Approximate values from a learned model for possibly hypothetical materials:

Within ML-DFT-r2SCAN, SrInCoGeRh$_4$ (space group Cmmm) is found to have a −ε$_1$/ε$_2$ at 633 nm of 0.06.
La$_3$Y$_3$Ir$_3$Pt$_8$W (space group Pm) was studied in ML-DFT-r2SCAN, where its −ε$_1$/ε$_2$ at 633 nm equals 0.04.
CaFe$_4$Ga$_6$ (space group P-6m2) was studied in ML-DFT-r2SCAN, where its −ε$_1$/ε$_2$ at 633 nm equals 0.19.
Within ML-DFT-r2SCAN, SrRhPdMg (space group P-3m1) is found to have a −ε$_1$/ε$_2$ at 633 nm of 0.23.
Within ML-DFT-r2SCAN, Ag$_6$Zn$_2$Mg$_3$ (space group R-3m) is found to have a −ε$_1$/ε$_2$ at 633 nm of 1.53.
Mg2Ga9NiSnPt2 (space group Cmcm) was studied in ML-DFT-r2SCAN, where its −ε$_1$/ε$_2$ at 633 nm equals 0.33.
Cu2Au2Si7 (space group C2/m) was studied in ML-DFT-r2SCAN, where its −ε$_1$/ε$_2$ at 633 nm equals 0.02.
Ca$_2$Ir$_2$GaSi$_3$ (space group Cm) was studied in ML-DFT-r2SCAN, where its −ε$_1$/ε$_2$ at 633 nm equals 0.25.